Output of a DFT surrogate (not calculations).

With ML-DFT-HSE06, we obtain for Rb3AuCl6 [Immm] an estimated band gap of 2.51 eV.
With ML-DFT-HSE06, we obtain for Li2MoTe3 [P2] an estimated band gap of 0.46 eV.
With ML-G0W0 with spin-orbit coupling, we obtain for InSbTe3 [P21/m] an estimated band gap of 0.29 eV.
With ML-DFT-HSE06, we obtain for Sr2VO4 [P21/c] an estimated band gap of 2.72 eV.